Ge–Zn0.3125Mg0.6875S0.625Se0.375 heterointerface, pseudomorphic on AlAs(110)
functional: ML-HSE06+SOC
predicted second layer's gap: 3.53 eV

InAlN (In fraction 0.25)–In0.1875Al0.6875Ga0.125N heterointerface, pseudomorphic on GaN(0001)
functional: ML-HSE06+SOC
predicted second layer's gap: 3.75 eV

Al0.125Ga0.875As/Hg0.6875Cd0.3125S on GaAs(001)
functional: ML-HSE06+SOC
predicted second layer's gap: 0.78 eV

Zn0.125Cd0.875S0.25Se0.75–AlAsSb (Sb fraction 0.375) heterointerface, pseudomorphic on GaSb(001)
functional: ML-HSE06+SOC
predicted second layer's gap: 1.25 eV

InGaSb (In fraction 0.125)–InAlAs (In fraction 0.25) heterointerface, pseudomorphic on In0.9375Al0.0625As(001)
functional: ML-HSE06+SOC
predicted second layer's gap: 1.36 eV

InAsP (P fraction 0.8125)–InAs heterointerface, pseudomorphic on GaSb(001)
functional: ML-HSE06+SOC
predicted second layer's gap: 0.264 eV

Al0.1875Ga0.8125As/AlAs0.8125P0.1875 on GaAs0.5P0.5(110)
functional: ML-HSE06+SOC
predicted second layer's gap: 1.79 eV

GeSn (Sn fraction 0.125)–Zn0.375Cd0.25Mg0.375Se heterointerface, pseudomorphic on Ge0.9Sn0.1(001)
functional: ML-HSE06+SOC
predicted second layer's gap: 2.37 eV

In0.125Al0.875As0.0625P0.9375–Al0.1875Ga0.8125As0.3125P0.6875 heterointerface, pseudomorphic on Ge(110)
functional: ML-HSE06+SOC
predicted second layer's gap: 1.83 eV

In0.0625Al0.0625Ga0.875P–GaAsP (P fraction 0.6875) heterointerface, pseudomorphic on Ge(110)
functional: ML-HSE06+SOC
predicted second layer's gap: 1.69 eV

Al0.375Ga0.625As0.625P0.375–In0.25Al0.75As0.25P0.75 heterointerface, pseudomorphic on AlP(001)
functional: ML-HSE06+SOC
predicted second layer's gap: 1.84 eV

AlGaAs (Al fraction 0.4375)–Al0.5625Ga0.4375As0.375Sb0.625 heterointerface, pseudomorphic on In0.875Ga0.125As(001)
functional: ML-HSE06+SOC
predicted second layer's gap: 1.27 eV